Estimated by a model fitted to DFT

Within ML-r²SCAN+rVV10, Cu(111)/Na2O(110) (remark: this method failed a lab check: a work of adhesion's change between two substrates) is found to have a work of separation of 1.1 J m⁻².
Within ML-r²SCAN+rVV10, an Al(111)/Cu3Al(100) junction is found to have a work of separation of 2.56 J m⁻².
Within ML-r²SCAN+rVV10, a Si(111)/Sr2PdO3(101) junction is found to have a work of separation of 0.93 J m⁻².
P-6m2 TaN(10-10) on Fm-3m CoSi2(110) was studied in ML-r²SCAN+rVV10, where its work of separation equals 2.63 J m⁻².